A fitted model's guesses for possibly hypothetical materials:

## NdNi2Pd [#123]
ML-r2SCAN meta-GGA results
unscreened plasma energy of free electrons: 4.0 eV

## AlP/GaP0.875As0.125 heterojunction grown on GaAs(001)
ML-HSE06 with spin–orbit coupling results
estimated first layer's gap: 1.9 eV

## Zr3CoNi [C2/m]
ML-r2SCAN meta-GGA results
unscreened plasma energy of free electrons: 2.6 eV

## SrGe6N8 [Imm2], (110) surface
ML-r2SCAN meta-GGA results
estimated gap at face: 2.3 eV

## B6As7P10 [P-4m2]
ML-r2SCAN+rVV10 and r2SCAN results
electron polaron mass: 0.39 m_e

## TlCuSO4 [#15], neutral vacancy on the copper sublattice (V_{Cu}), Cu-rich
ML-r2SCAN meta-GGA results
change of net moment: 1.1 μB

## ordered CsCd0.5Mg0.5As [#187]
ML-r2SCAN+rVV10 shifted to the HSE06 gap results
refractive index at 589 nm (across c): 3.2

## Ca2InPuBr6 [#14]
ML-r2SCAN+U results
magnetisation: 0.18 T

## Fr5Er2Tm3S10 [#156], at 300 K
ML-r2SCAN+rVV10 results
median speed (heat carriers): 1.6 km/s

## Ca2Au3Ga6 [#189]
ML-r2SCAN meta-GGA results
wavelength (dip in reflectance): 474 nm

## Ba3O(OH)2Br2 [C2/m]
ML-r2SCAN meta-GGA results
estimated least direct gap: 4.5 eV

## Cs3Tm3Pb2S8 [#166]
ML-r2SCAN+rVV10 and r2SCAN results
total infrared intensity: 5933 km/mol

## interface between ScGa and diamond (111)
ML-r2SCAN with HSE06 band edges results
remark: this method failed a lab check
hole barrier: 1.3 eV

## CdAsO(PO4) [C2/c]
ML-r2SCAN+U results
electron density of states mass: 1.0 m_e

## Ce9Y3Ti3InO24 [#11]
ML-r2SCAN+rVV10 results
resistivity times mean free path: 211 ×10⁻¹⁶ Ω m²

## Y3Co11B4 [#191]
ML-r2SCAN meta-GGA results
lead of parallel spins over the best other order: 9 meV per magnetic atom